cubic Ag3AuSe2 (space group I4_132, no. 214), Br-on-Se substitution by ML-DFT-HSE06 (remark: further charges may be stable) => E(+/0) - E_VBM 0.88 eV
trigonal BaTaSbS6 (space group P312, no. 149), absolute temperature 300 K by ML-DFT-r2SCAN => kL (no isotope scattering) 1.67 W m⁻¹ K⁻¹
In0.5Al0.5As0.1875P0.8125/ZnS0.3125Se0.5Te0.1875 on GaAs(001) by ML-HSE06 with spin–orbit coupling (remark: this method failed a lab check) => barrier height for electrons going from In0.5Al0.5As0.1875P0.8125 to ZnS0.3125Se0.5Te0.1875 -0.10 eV
rhombohedral CaNiCuGa (space group R3m, no. 160) by ML-DFT-r2SCAN => intraband plasma frequency 5.95 eV